Approximate values: calculated results with some random noise added.

Q: What is the approximate HSE06 + SOC VBO (InAs₀.₄₃₇₅P₀.₅₆₂₅ relative to InAs) for an InAs₁₋ₓPₓ (x = 0.5625)/InAs heterostructure, (001) orientation, at the in-plane lattice constant of GaSb? A: -0.23 eV.
Approximate r2SCAN meta-GGA | crystalline Mo in contact with amorphous ZrO₂ (remark: a learned potential made the glass) | unrelaxed W_sep | about 2.5 J m⁻²
For reference, the approximate r2SCAN meta-GGA unrelaxed W_sep for crystalline Hf₃ZrC₄ in contact with amorphous Al₂O₃, with 2 interfacial O atoms per nm² (remark: a learned potential made the glass) is about 2.23 J m⁻².
Based on approximate r2SCAN meta-GGA, the segregation energy E_seg from the Si₀.₅Ge₀.₅ interior for Be in place of Ge or Si at the interface of Si0.5Ge0.5 on Si(110) (1.19×10¹⁴ per cm²) (remark: the alloy is an ordered stand-in) is estimated at 0.14 eV.
[approximate r2SCAN meta-GGA] The change in the band discontinuities ΔE_v and ΔE_c (Al₀.₂₅Ga₀.₇₅As minus GaAs) for substitutional N on the As site at the Al₀.₂₅Ga₀.₇₅As/GaAs(001) interface (1.56×10¹⁴ cm⁻²) is 0.0 eV.
System: the Be–Ti complex (Be_{Ga}–Ti_{Ga}) in β-Ga₂O₃ (#12) (remark: the host may rearrange around Be_Ga–Ti_Ga(+2)); functional: approximate PBE0; transition level ε(2+/1+) measured from the VBM: 0.93 eV.
Applied to the Ga–Y complex (Ga_{Hf}–Y_{Hf}) in monoclinic HfZrO₄ (#7, ordered mixed crystal) (remark: the host may rearrange around Ga_Hf–Y_Hf(0)), approximate HSE06 hybrid DFT gives the association energy (neutral defects, positive = bound) as about 0.8 eV.
Approximate r2SCAN meta-GGA vacancy–solute binding energy (positive values indicate attraction) for diffusion of W-site Ga via W vacancies in W: about 0.37 eV.
Note on the O–Sn complex (O_{As}–Sn_{Ga}) in GaAs: metastable transition level ε(1+/0) measured from the VBM with approximate HSE06 hybrid DFT is 0.06 eV.
This section concerns the Al–Al complex (Al_{Sc}–Al_{Sc}) in cubic Sc₂O₃, whose association energy (Al_{Sc}⁰ + Al_{Sc}⁰ -> (Al_{Sc}–Al_{Sc})⁰, positive = bound) in approximate PBE0 is -0.17 eV.
The transition level ε(1-/2-) measured down from the CBM that approximate HSE06 hybrid DFT assigns to the Be–Li complex (Be_{Al}–Li_{Al}) in AlN is about 3.9 eV.
We consider the N–Sr complex (N_{O}–Sr_{Hf}) in monoclinic HfZrO₄ (#7, ordered mixed crystal) (remark: the host may rearrange around N_O–Sr_Hf(+3)), for which the approximate r2SCAN meta-GGA metastable transition level ε(4+/3+) measured from the VBM is about -0.07 eV.
The shift in band alignment of GaAs with respect to germanium obtained with approximate r2SCAN meta-GGA for the GaAs/Ge(110) heterojunction with Se replacing an interfacial Ge atom (1.46×10¹⁴ cm⁻²) is 0.39 eV.
